Machine-learning estimates, not calculations

According to estimated r2SCAN+rVV10, a Ni(111) [Fm-3m]/CaUO4(01-12) [R-3m] stack (remark: this method failed a lab check: work of separation) has a work of separation of 1.71 J/m².
At the estimated r2SCAN+rVV10 level, a Ru4Si3(001) [Pnma]/Sr2B2O5(100) [P21/c] stack (remark: this method failed a lab check: work of separation) shows a work of separation of 0.92 J/m².
According to estimated r2SCAN+rVV10, a Sr2Nb2O7(010) [Cmc21]/RbHoS2(10-14) [R-3m] stack has a work of separation of 0.73 J/m².
According to estimated r2SCAN+rVV10, Pm-3m YMg(110) on P3221 SiO2(10-10) (remark: this method failed a lab check: work of separation) has a work of separation of 3.43 J/m².